a-B–Ge–Hf–O (23.9 at.% B, 9.3 at.% Ge, 4.1 at.% Hf and 62.7 at.% O) by ML-r2SCAN with HSE06's shift (remark: a learned potential made the glass; this method failed a lab check) => estimated Tauc gap energy E<sub>T</sub> 6.01 eV
a-La–Zr–Ti–Sc–O (17.2 at.% La, 8.8 at.% Zr, 8.4 at.% Ti, 2.2 at.% Sc and 63.4 at.% O) by ML-r2SCAN with HSE06's shift (remark: a learned potential made the glass; this method failed a lab check) => estimated Tauc gap energy E<sub>T</sub> 4.68 eV
a-Y–Ti–Hf–O (13.1 at.% Y, 11.7 at.% Ti, 10.7 at.% Hf and 64.5 at.% O) by ML-r2SCAN with HSE06's shift (remark: a learned potential made the glass; this method failed a lab check) => estimated Tauc gap energy E<sub>T</sub> 4.43 eV
a-ScSeS (atomic ratio Sc:Se:S = 50:33:17) by ML-r2SCAN with HSE06's shift (remark: a learned potential made the glass; this method failed a lab check) => estimated Tauc gap energy E<sub>T</sub> 2.77 eV
amorphous Mg55Se45 oxynitride with 44% N by ML-r2SCAN with HSE06's shift (remark: a learned potential made the glass; this method failed a lab check) => estimated Tauc gap energy E<sub>T</sub> 3.66 eV
a-Te–B–Sn–O (18.2 at.% Te, 10.5 at.% B, 6.3 at.% Sn and 64.9 at.% O) by ML-r2SCAN with HSE06's shift (remark: a learned potential made the glass; this method failed a lab check) => estimated Tauc gap energy E<sub>T</sub> 3.69 eV
a-GeTeSe (atomic ratio Ge:Te:Se = 29:12:59) by ML-r2SCAN with HSE06's shift (remark: a learned potential made the glass; this method failed a lab check) => estimated Tauc gap energy E<sub>T</sub> 1.38 eV
a-InTeS (atomic ratio In:Te:S = 29:46:25) by ML-r2SCAN with HSE06's shift (remark: a learned potential made the glass; this method failed a lab check) => estimated Tauc gap energy E<sub>T</sub> 0.88 eV
a-Al–Y–O–N (35.5 at.% Al, 6.3 at.% Y, 49.5 at.% O and 8.7 at.% N) by ML-r2SCAN with HSE06's shift (remark: a learned potential made the glass; this method failed a lab check) => estimated Tauc gap energy E<sub>T</sub> 4.97 eV
a-TaSiS (atomic ratio Ta:Si:S = 30:13:57) by ML-r2SCAN with HSE06's shift (remark: a learned potential made the glass; this method failed a lab check) => estimated Tauc gap energy E<sub>T</sub> 2.25 eV
a-Si–Sr–O–N (25.7 at.% Si, 13.8 at.% Sr, 50.8 at.% O and 9.7 at.% N) by ML-r2SCAN with HSE06's shift (remark: a learned potential made the glass; this method failed a lab check) => estimated Tauc gap energy E<sub>T</sub> 5.45 eV
a-SbTeSe (atomic ratio Sb:Te:Se = 5:33:62) by ML-r2SCAN with HSE06's shift (remark: a learned potential made the glass; this method failed a lab check) => estimated Tauc gap energy E<sub>T</sub> 0.81 eV
amorphous In54La36Nb10 oxide by ML-r2SCAN with HSE06's shift (remark: a learned potential made the glass; this method failed a lab check) => estimated Tauc gap energy E<sub>T</sub> 3.55 eV
a-Hf–Al–Y–O–N (25.1 at.% Hf, 6.7 at.% Al, 5.6 at.% Y, 50 at.% O and 12.5 at.% N) by ML-r2SCAN with HSE06's shift (remark: a learned potential made the glass; this method failed a lab check) => estimated Tauc gap energy E<sub>T</sub> 4.04 eV
amorphous Al71Si16Y13 oxide by ML-r2SCAN with HSE06's shift (remark: a learned potential made the glass; this method failed a lab check) => estimated Tauc gap energy E<sub>T</sub> 6.03 eV
amorphous Si84Ca16 oxynitride with 52% N by ML-r2SCAN with HSE06's shift (remark: a learned potential made the glass; this method failed a lab check) => estimated Tauc gap energy E<sub>T</sub> 5.10 eV
amorphous Ge19Si6Se47S28 by ML-r2SCAN with HSE06's shift (remark: a learned potential made the glass; this method failed a lab check) => estimated Tauc gap energy E<sub>T</sub> 1.92 eV
a-HfSe (atomic ratio Hf:Se = 4:96) by ML-r2SCAN with HSE06's shift (remark: a learned potential made the glass; this method failed a lab check) => estimated Tauc gap energy E<sub>T</sub> 1.44 eV
amorphous Ni80Ta20 oxide by ML-r2SCAN with HSE06's shift (remark: a learned potential made the glass; this method failed a lab check) => estimated Tauc gap energy E<sub>T</sub> 4.31 eV
a-Si–Zr–O–N (32.1 at.% Si, 9 at.% Zr, 12.4 at.% O and 46.5 at.% N) by ML-r2SCAN with HSE06's shift (remark: a learned potential made the glass; this method failed a lab check) => estimated Tauc gap energy E<sub>T</sub> 3.52 eV
amorphous Si79Fe21 oxynitride with 50% N by ML-r2SCAN with HSE06's shift (remark: a learned potential made the glass; this method failed a lab check) => estimated Tauc gap energy E<sub>T</sub> 3.96 eV
a-Si–Zr–Ga–O–N (19.7 at.% Si, 10.7 at.% Zr, 4.1 at.% Ga, 62.2 at.% O and 3.3 at.% N) by ML-r2SCAN with HSE06's shift (remark: a learned potential made the glass; this method failed a lab check) => estimated Tauc gap energy E<sub>T</sub> 5.15 eV
a-GeSiSeS (atomic ratio Ge:Si:Se:S = 33:9:29:29) by ML-r2SCAN with HSE06's shift (remark: a learned potential made the glass; this method failed a lab check) => estimated Tauc gap energy E<sub>T</sub> 1.49 eV
a-GeSiTeS (atomic ratio Ge:Si:Te:S = 23:4:24:49) by ML-r2SCAN with HSE06's shift (remark: a learned potential made the glass; this method failed a lab check) => estimated Tauc gap energy E<sub>T</sub> 1.23 eV
a-AsSeS (atomic ratio As:Se:S = 42:21:37) by ML-r2SCAN with HSE06's shift (remark: a learned potential made the glass; this method failed a lab check) => estimated Tauc gap energy E<sub>T</sub> 1.80 eV
amorphous Ga40In5Te55 by ML-r2SCAN with HSE06's shift (remark: a learned potential made the glass; this method failed a lab check) => estimated Tauc gap energy E<sub>T</sub> 0.99 eV
amorphous Ni94Si6 oxynitride with 28% N by ML-r2SCAN with HSE06's shift (remark: a learned potential made the glass; this method failed a lab check) => estimated Tauc gap energy E<sub>T</sub> 3.17 eV
a-GeAsSe (atomic ratio Ge:As:Se = 42:33:25) by ML-r2SCAN with HSE06's shift (remark: a learned potential made the glass; this method failed a lab check) => estimated Tauc gap energy E<sub>T</sub> 0.60 eV
a-GeSbTeSe (atomic ratio Ge:Sb:Te:Se = 17:50:15:18) by ML-r2SCAN with HSE06's shift (remark: a learned potential made the glass; this method failed a lab check) => estimated Tauc gap energy E<sub>T</sub> 0.34 eV
a-GeTeSe (atomic ratio Ge:Te:Se = 24:57:19) by ML-r2SCAN with HSE06's shift (remark: a learned potential made the glass; this method failed a lab check) => estimated Tauc gap energy E<sub>T</sub> 0.76 eV
amorphous Ni89Si11 oxide by ML-r2SCAN with HSE06's shift (remark: a learned potential made the glass; this method failed a lab check) => estimated Tauc gap energy E<sub>T</sub> 4.07 eV
amorphous Ta58N42 oxynitride with 18% N by ML-r2SCAN with HSE06's shift (remark: a learned potential made the glass; this method failed a lab check) => estimated Tauc gap energy E<sub>T</sub> 3.64 eV